Surrogate-model predictions

The Cl_i-Co_i complex in silicon was studied in ML-predicted HSE06, where its association energy for Cl_i(+1) + Co_i(+1) → Cl_i–Co_i(+2) equals 0.01 eV. Within estimated HSE06, a nearest-neighbor pair of tellurium in place of one oxygen atom and hafnium in place of one zirconium atom in monoclinic ZrO2 is found to have a binding energy (Fermi level at the conduction band's bottom) of 0.26 eV. The S_O-N_i pair in wurtzite BeO (P63mc) was studied in estimated HSE06, where its binding energy of the pair in charge state -3 equals 0.77 eV. Within ML-HSE06, the nearest-neighbour configuration of the Cu interstitial and substitutional Al on the C site in 4H-SiC is found to have a neutral complex dissociation energy of 2.5 eV. The Cd-on-Hf substitution immediately neighbouring the Zn-on-Zr substitution in Hf0.5Zr0.5O2 in hafnia's polar orthorhombic form, with Hf and Zr in alternate (001) planes was studied in ML-HSE06, where its fixed-charge binding energy (q = +1) equals 0.91 eV. Within ML-predicted HSE06, a Nb_Ga substitution next to interstitial Na in wurtzite GaN (P63mc) is found to have an energy gain upon Nb_Ga(+2) + Na_i(+1) → Nb_Ga–Na_i(+3) of -0.79 eV. A complex of chlorine at an oxygen site and germanium at a tin site in litharge-type SnO was studied in estimated HSE06, where its binding energy for all-neutral constituents equals 0.03 eV. Within surrogate HSE06, the Si vacancy next to a Na_i interstitial in α-quartz SiO2 is found to have a binding energy (positive if they attract) (v_Si(0) + Na_i(+1) → v_Si–Na_i(+1)) of 0.27 eV.